Estimated by a model fitted to DFT

Within ML-HSE06, In on Hf's site next to interstitial vanadium (V, which isn't a vacancy) in monoclinic HfO2 (space group P21/c) is found to have a pairing energy for In_Hf¹⁻ + vanadiumᵢ²⁺ → (In_Hf-vanadiumᵢ)¹⁺ (positive = bound) of 0.84 eV.

Substitutional Zn neighboring N in an interstitial position in c-Si was studied in ML-predicted HSE06, where its pairing energy for Zn_Si⁰ + Nᵢ¹⁺ → (Zn_Si-Nᵢ)¹⁺ (positive = bound) equals 1.51 eV.

Within ML-predicted HSE06, a Hf dopant on a Mo site neighboring a Na dopant on a Mo site in molybdenite (MoS₂) (space group No. 194) is found to have a pairing energy for Hf_Mo¹⁻ + Na_Mo¹⁻ → (Hf_Mo-Na_Mo)²⁻ (positive = bound) of 0.55 eV.

Within ML-HSE06, a Ga dopant on a Be site neighboring a Ti dopant on a Be site in wurtzite BeO is found to have a pairing energy for Ga_Be¹⁺ + Ti_Be¹⁺ → (Ga_Be-Ti_Be)²⁺ (positive = bound) of -0.67 eV.

A Nb dopant on a Ga site neighboring the O vacancy in beta-Ga₂O₃ (space group No. 12) was studied in estimated HSE06, where its pairing energy for Nb_Ga¹⁺ + V_O⁰ → (Nb_Ga-V_O)¹⁺ (positive = bound) equals 0.01 eV.

A Mg dopant on a Si site neighboring a P dopant on an O site in sinoite (Si₂N₂O) was studied in ML-estimated HSE06, where its pairing energy for Mg_Si¹⁺ + P_O²⁺ → (Mg_Si-P_O)³⁺ (positive = bound) equals 6.2 eV.

Within estimated HSE06, Be on Al's site next to C on Al's site in α-Al2O3 (space group R-3c) is found to have a pairing energy for Be_Al⁰ + C_Al¹⁺ → (Be_Al-C_Al)¹⁺ (positive = bound) of 1.12 eV.

An Ag dopant on a Ga site neighboring a Ge dopant on a Ga site in wurtzite GaN (space group No. 186) was studied in ML-HSE06, where its pairing energy for Ag_Ga⁰ + Ge_Ga¹⁺ → (Ag_Ga-Ge_Ga)¹⁺ (positive = bound) equals 0.21 eV.

Within ML-estimated HSE06, a La dopant on a W site neighboring Ni in an interstitial position in tungstenite (WS₂) (space group No. 194) is found to have a pairing energy for La_W⁰ + Niᵢ¹⁺ → (La_W-Niᵢ)¹⁺ (positive = bound) of 0.58 eV.

Cr in an interstitial position neighboring H in an interstitial position in cubic GaP was studied in ML-predicted HSE06, where its pairing energy for neutral pair from neutral constituents (positive = bound) equals 1.84 eV.

Within ML-predicted HSE06, Be in an interstitial position neighboring F in an interstitial position in 4H-SiC is found to have a pairing energy for n-type limit, EF = Ec (positive = bound) of 0.61 eV.

A Ca dopant on a Zn site neighboring a Li dopant on a Zn site in wurtzite ZnO was studied in ML-predicted HSE06, where its pairing energy for Ca_Zn⁰ + Li_Zn⁰ → (Ca_Zn-Li_Zn)⁰ (positive = bound) equals 0.18 eV.